Output of a DFT surrogate (not simulated directly)

We ran ML-r²SCAN+rVV10 on SrLa2GaO [P4/mmm, no. 123] and found that its single-crystal elastic constant C13 is 36 GPa.
When Ag2C3N3Cl4F3 [C2/m, no. 12] is calculated with ML-r²SCAN+rVV10 shifted to the HSE06 gap, the lowest photon energy with direct absorption coefficient α_dir ≥ 10 μm⁻¹ is 4.7 eV.
We ran ML-r2SCAN on SrAl2O4 [Pnma, no. 62] and found that its polaron binding energy E_pol (electron) is 200 meV.
When PbV4S8 [R3m] is calculated with ML-r2SCAN, the real part ε1 of the complex permittivity for 633 nm light is 8.